Learned estimates of DFT results for possibly hypothetical materials (not simulated directly).

We ran ML-r2SCAN with HSE06's shift on amorphous Y46Al23Hf23Ta8 oxide (remark: a learned potential made the glass; this method failed a lab check) and found that its predicted Tauc gap is 5.3 eV.
We ran ML-DFT (r2SCAN) on the (0001) AlAuSr₂ surface (R3m) and found that its surface energy is 0.3 J/m².